Surrogate-model predictions

Pnma Pt2Ge3(100) deposited on P-3m1 actinium oxide (0001) by ML-predicted r2SCAN+rVV10 (remark: this method failed a lab check: work of separation) => work of separation 1.2 J/m2
I-42d copper aluminum diselenide (101) deposited on Pbca zinc monoantimonide (010) by ML-predicted r2SCAN+rVV10 => work of separation 0.5 J/m2